Machine-learning estimates, not calculations

Q: What does ML-estimated HSE06 give for the V_O-N_i pair in β-Ga2O3?
A: The binding energy (Fermi level at the conduction band's bottom) is 1.18 eV.

Q: What does ML-HSE06 give for a nearest-neighbor pair of interstitial N and substitutional Ba on the Ga sublattice in wurtzite GaN?
A: The fixed-charge binding energy (q = +2) is 1.55 eV.

Task: estimate the surrogate HSE06 result for the H-on-C substitution adjacent to substitutional Ge on the Si site in 4H-SiC.
Answer: binding energy (positive if they attract) (Ge_Si(0) + H_C(+1) → Ge_Si–H_C(+1)) 0.36 eV

Q: What does estimated HSE06 give for the C_La-Y_La pair in hexagonal La2O3?
A: The binding energy of the complex formed via C_La(+3) + Y_La(0) → C_La–Y_La(+3) is 0.48 eV.